Machine-learning estimates, not calculations

NbRh₃(100)/Nb₂Se(001) junction by ML-estimated r²SCAN+rVV10 -> W_sep 2.56 J/m^2
I-42d CuPN2(100) on P63/mmc WSe2(0001) by ML-estimated r²SCAN+rVV10 -> W_sep 0.55 J/m^2
Pm-3n V3Sn(100) on R-3c GaF3(10-14) by ML-estimated r²SCAN+rVV10 (remark: this method failed a lab check: work of separation) -> W_sep 1.83 J/m^2
bcc W(110)/K₂S(110) junction by ML-estimated r²SCAN+rVV10 (remark: this method failed a lab check: work of separation) -> W_sep 1.06 J/m^2
P-6m2 WC(10-10) on I4/mcm Ta2Ni(101) by ML-estimated r²SCAN+rVV10 -> W_sep 5.44 J/m^2
R-3m PdCoO2(0001) on Fm-3m Al(100) by ML-estimated r²SCAN+rVV10 -> W_sep 5.6 J/m^2
GeSb₂Te₄(0001)/ZnGeO₃(0001) junction by ML-estimated r²SCAN+rVV10 -> W_sep 0.43 J/m^2
Ba₂ZnBi₂(010)/PtS(101) junction by ML-estimated r²SCAN+rVV10 -> W_sep 1.21 J/m^2
Ir₂Si(010)/TiAl₃(112) junction by ML-estimated r²SCAN+rVV10 -> W_sep 4.54 J/m^2
Nb(111)/Na₂HgO₂(110) junction by ML-estimated r²SCAN+rVV10 (remark: this method failed a lab check: work of separation) -> W_sep 3.56 J/m^2
CoSn(0001)/Pd₃S(001) junction by ML-estimated r²SCAN+rVV10 -> W_sep 2.66 J/m^2
K(111)/NbTe₂(201̄) junction by ML-estimated r²SCAN+rVV10 -> W_sep 0.94 J/m^2
Mo₂GaC(101̄0)/RuAl(110) junction by ML-estimated r²SCAN+rVV10 -> W_sep 2.75 J/m^2
PtGe₂(010)/BaSnO₃(100) junction by ML-estimated r²SCAN+rVV10 (remark: this method failed a lab check: work of separation) -> W_sep 1.76 J/m^2
AlF₃(0001)/SiC₂N₄(111) junction by ML-estimated r²SCAN+rVV10 -> W_sep 1.04 J/m^2
Ta(100)/YNiSb(110) junction by ML-estimated r²SCAN+rVV10 (remark: this method failed a lab check: work of separation) -> W_sep 2.78 J/m^2